ML estimates (not first-principles results).

a-Be0.6Sr0.4O/GaSb heterojunction by ML-r2SCAN with hybrid band edges (remark: a learned potential made the glass; this method failed a lab check) => conduction band offset (CBO, barrier for electrons) 2.42 eV
Ca2YSn9Pd6 (space group P6/mmm, hexagonal) by ML-r²SCAN => shear elastic modulus 28.2 GPa